Estimates, from a fitted model

For each compound: ML-estimated fundamental band gap [eV]; ML-estimated melting temperature T_m [kelvins]; ML-estimated characteristic Debye temperature [kelvins]; ML-estimated enthalpy of formation from the elements [eV/atom]
Lu3O7Sb is 4.71, 2397, 435, -3.25
Cu3InSrTe4 is 1.12, 1168, 194, -0.60
Ga6Sb10Pb is 0.45, 735, 217, -0.17
In2CuO0.6S2.9 is 1.45, 1223, 255, -0.78
O2SrV is 1.36, 2334, 519, -2.69
ScCd4B3O10 (space group Cm) is 3.83, 1546, 393, -2.28
Ir3O10Sm2Sr is 0.20, 1755, 373, -2.14
RbSbSe1.88O0.12 is 1.53, 806, 142, -0.76
Cs0.9Rb0.1CeMgO3 is 3.33, 1763, 301, -3.01
Cu2O2Sb2Se3 is 0.89, 855, 220, -0.60
Ge0.07Pb0.93Se is 0.23, 1267, 169, -0.48
GaN0.9P0.1 is 2.87, 2056, 603, -0.67
Li0.98Ag0.02MgP is 2.15, 1578, 554, -0.89
Ag2S6Sb3Tl is 1.74, 786, 168, -0.27
CoCrDy2O6 is 1.44, 1938, 429, -2.92
Cu0.9Ca0.1Al2O4 is 2.84, 1809, 734, -2.79
Cd0.17Hg0.83Se (space group I-42m) is 0.46, 1041, 152, -0.30
NaO5Tl3 is 2.02, 1182, 253, -1.00
AgCd4S6Sb is 2.05, 1099, 206, -0.53
EuEr0.5Ho0.5CuS3 is 1.72, 1552, 267, -1.91
BiOBr0.37I0.63 is 1.83, 927, 155, -1.08
ISSc is 2.66, 1503, 208, -1.86
vacancy-ordered double perovskite I6Rb2Ti is 0.92, 777, 110, -1.26
Sr0.91Ca0.09CuO2 is 1.33, 1623, 427, -1.94
Ce2CsLaS2Te3 is 1.68, 1655, 174, -1.98
ZnH8C2N2Cl2 is 5.50, 472, 310, -0.45
Na2Se5Si2 is 2.93, 768, 184, -0.89
Ag6FPS5 is 2.02, 936, 167, -0.37
BiFeOTe is 0.50, 1074, 178, -0.68
BaAg2Si0.3Ge0.7Se4 is 1.64, 1143, 174, -0.83
As2Mg is 1.58, 1026, 267, -0.41
Ce2ClCO3 is 2.83, 1736, 320, -2.94